Machine-learning estimates, not calculations

{"formula": "P63/mmc Tb(10-11) on Fm-3m SrF2(111)", "xc": "estimated r²SCAN+rVV10", "remark": "this method failed a lab check: work of separation", "ideal work of separation [J/m^2]": 0.58}
{"formula": "P6/mmm YGa2(0001) on top of R-3m LiPb(11-20)", "xc": "estimated r²SCAN+rVV10", "ideal work of separation [J/m^2]": 1.74}
{"formula": "P21212 Pd7Se4(010) on R-3 ZnPdF6(01-12)", "xc": "estimated r²SCAN+rVV10", "remark": "this method failed a lab check: work of separation", "ideal work of separation [J/m^2]": 1.09}
{"formula": "interface between molybdenum(110) and yttrium tantalate (010) (M′-fergusonite type)", "xc": "estimated r²SCAN+rVV10", "remark": "this method failed a lab check: a work of adhesion's change between two substrates", "ideal work of separation [J/m^2]": 1.44}
{"formula": "P-4m2 Ga2AsP(100) [zincblende (110)] on top of Pnma antimony selenide (100)", "xc": "estimated r²SCAN+rVV10", "ideal work of separation [J/m^2]": 0.4}
{"formula": "Pna21 BeSiN2(010) on Cmc21 Ge2ON2(010)", "xc": "estimated r²SCAN+rVV10", "ideal work of separation [J/m^2]": 3.95}
{"formula": "Pbcm CaNb2O4(100) on Ibam SiSe2(110)", "xc": "estimated r²SCAN+rVV10", "ideal work of separation [J/m^2]": 0.75}
{"formula": "P-6m2 MoP(10-11) on Fm-3m LaP(100)", "xc": "estimated r²SCAN+rVV10", "remark": "this method failed a lab check: work of separation", "ideal work of separation [J/m^2]": 2.54}